ML-r2SCAN meta-GGA predicts that monoclinic Ir4Zn5As (C2/m, no. 12) has a formation energy of -0.18 eV atom⁻¹.
ML-r2SCAN meta-GGA gives orthorhombic Mn2Pd3Pt (Cmmm, no. 65) a formation energy of -0.47 eV atom⁻¹.
ML-r2SCAN meta-GGA gives trigonal Lu2InCo6B5 (P-31m, no. 162) a formation energy of -0.40 eV atom⁻¹.
ML-r2SCAN+rVV10 predicts that tetragonal PdGa2Se4 (I4/m, no. 87) has a formation energy of -0.55 eV atom⁻¹.
ML-r2SCAN+rVV10 gives monoclinic Rb2InAsTe (C2/m, no. 12) a formation energy of -0.83 eV atom⁻¹.
ML-r2SCAN meta-GGA gives tetragonal Li6Ti5ZnGa5Pd (I4mm, no. 107) a formation energy of -0.37 eV atom⁻¹.
ML-r2SCAN meta-GGA gives AgHfGeO5 (C2/c) a formation energy of -2.05 eV atom⁻¹.
ML-r2SCAN meta-GGA gives HfNI (Pmmn) a formation energy of -1.64 eV atom⁻¹.
ML-r2SCAN+U predicts that hexagonal NaGaMo3O8 (P63mc, no. 186) has a formation energy of -2.01 eV atom⁻¹.
ML-r2SCAN meta-GGA predicts that rhombohedral Sr3ZnRhO6 (R-3c, no. 167) has a formation energy of -2.27 eV atom⁻¹.
ML-r2SCAN meta-GGA gives tetragonal Ba2Pt4AgIn3 (P-4m2, no. 115) a formation energy of -0.69 eV atom⁻¹.
ML-r2SCAN meta-GGA gives orthorhombic Ni2PdReO8 (Cmm2, no. 35) a formation energy of -1.15 eV atom⁻¹.
ML-r2SCAN+rVV10 gives MgAl2TeSeS2 (R3m) a formation energy of -1.13 eV atom⁻¹.
ML-vdW-DF3-opt2 gives trigonal Sn3SSe2 (P3m1, no. 156) a formation energy of -0.42 eV atom⁻¹.
ML-r2SCAN meta-GGA gives monoclinic lithium iridate (Pc, no. 7) a formation energy of -1.55 eV atom⁻¹.
ML-r2SCAN meta-GGA predicts that tetragonal Ca3Pd2In7 (I-4m2, no. 119) has a formation energy of -0.55 eV atom⁻¹.